According to ML-r2SCAN, TiRu3Al2 in P4/mmm has a reflectance (dip in reflectance) of 36.8 %. At the ML-r2SCAN level, Sr2PtSeO6 in C2/m shows a hole mass (along c) of 1.74 m_e. According to ML-r2SCAN shifted to the HSE06 gap, UAlCd2BAs2O13 in C2/m has a refractive index at long wavelengths of 1.92. According to ML-r2SCAN+U, GaAlBaF6 in Pnma has an elastic constant (C44) of 19.5 GPa. At the ML-r2SCAN+rVV10 level, Al(111) on a PdCoO2(01−11) substrate (remark: this method failed a lab check) shows a contact angle of 0 degrees. At the ML-r2SCAN level, Ba4RhSbO8 in Cmmm (at T = 300 K) shows a four phonon percent of heat carrying phonons scattering of 9.2. According to ML-r2SCAN+rVV10, hexagonal MoTe2(0001) on top of monoclinic BiVO4(010) has a shortest distance across of 3.16 Å. According to ML-r2SCAN, LaPdIrP2 in P-1 has a permittivity at 633 nm (ε2) of 14.0. According to ML-r2SCAN, TiZnCoRh in I-43m has a unscreened plasma energy of free electrons of 2.68 eV. According to ML-r2SCAN, Tb3Y3InGaFe2S14 in P212121 has a Debye temperature of the mean phonon frequency of 372 K. At the ML-r2SCAN level, SrCaCd2Sn4Au2 in C2/m shows a bulk over shear modulus of 2.96. According to ML-r2SCAN, Sc2TaV2 in Immm has an elastic constant (C11) of 144 GPa.